Machine-learning estimates, not calculations

## film of Ti (0001) on rhombohedral MoB2-type MoB₂ (101̄4)
surrogate r2SCAN+rVV10 results
remark: this method has passed no lab check, and failed one on pairs that react
work of separation: 5.36 J/m²

## Pt₂Te₃ (0001)/ScNi₂ (100)
surrogate r2SCAN+rVV10 results
work of separation: 2.06 J/m²

## Pm-3m HfRu(100) on Pnma NiSi(011)
surrogate r2SCAN+rVV10 results
work of separation: 4.6 J/m²

## P42/nmc ZrO2(100) on Ia-3 Lu2O3(110)
surrogate r2SCAN+rVV10 results
work of separation: 3.2 J/m²

## R-3m Bi4Se3(0001) on R3m Sb2TeSe2(0001)
surrogate r2SCAN+rVV10 results
remark: this method failed a lab check: work of separation
work of separation: 0.35 J/m²

## fcc Co (100)/ThCl₄ (100)
surrogate r2SCAN+rVV10 results
remark: this method failed a lab check: work of separation
work of separation: 0.44 J/m²

## FeAs₂ (010)/CsCl (110)
surrogate r2SCAN+rVV10 results
work of separation: 0.23 J/m²

## AlInP₂ (100) [zincblende (110)]/PbZrO₃ (100)
surrogate r2SCAN+rVV10 results
work of separation: 1.08 J/m²

## BaZrO₃ (100)/ZnIn₂Se₄ (001)
surrogate r2SCAN+rVV10 results
work of separation: 1.2 J/m²

## film of Zn (0001) on orthorhombic perovskite-type LaInO₃ (001)
surrogate r2SCAN+rVV10 results
remark: this method failed a lab check: a work of adhesion's change between two substrates
work of separation: 0.93 J/m²

## HfH₂ (101)/HfSi (001)
surrogate r2SCAN+rVV10 results
work of separation: 2.29 J/m²

## Mo₅Ge₃ (110)/Pm (0001)
surrogate r2SCAN+rVV10 results
work of separation: 3.11 J/m²

## Sc₂C (0001)/Na (111)
surrogate r2SCAN+rVV10 results
work of separation: 1.06 J/m²

## P42/mnm CrO2(100) on Pm-3m LiTl(110)
surrogate r2SCAN+rVV10 results
work of separation: 1.85 J/m²

## Co₂MnSi (110)/Li (110)
surrogate r2SCAN+rVV10 results
work of separation: 2.1 J/m²

## In (110)/trigonal SiO₂ (011̄1)
surrogate r2SCAN+rVV10 results
remark: this method failed a lab check: work of separation
work of separation: 0.95 J/m²

## AcOCl (001)/Sr₂TiO₄ (001)
surrogate r2SCAN+rVV10 results
work of separation: 0.2 J/m²

## film of Fe (110) on SiO₂ (100) (rutile type)
surrogate r2SCAN+rVV10 results
remark: this method failed a lab check: a work of adhesion's change between two substrates
work of separation: 0.87 J/m²

## Zr₅Te₆ (101̄0)/NbSe₂ (0001)
surrogate r2SCAN+rVV10 results
work of separation: 0.5 J/m²

## SrO (100)/Na₃As (0001)
surrogate r2SCAN+rVV10 results
work of separation: 0.46 J/m²

## Zr₃Te (101)/MnPt (110)
surrogate r2SCAN+rVV10 results
work of separation: 3.16 J/m²

## film of Bi (0001) on B-type pentoxide-type Ta₂O₅ (110)
surrogate r2SCAN+rVV10 results
remark: this method failed a lab check: a work of adhesion's change between two substrates
work of separation: 0.43 J/m²

## YScO₃ (110)/B₆O (0001)
surrogate r2SCAN+rVV10 results
work of separation: 3.01 J/m²

## film of Sr (111) on HfO₂ (110) (polar orthorhombic hafnia type)
surrogate r2SCAN+rVV10 results
remark: this method failed a lab check: a work of adhesion's change between two substrates
work of separation: 1.46 J/m²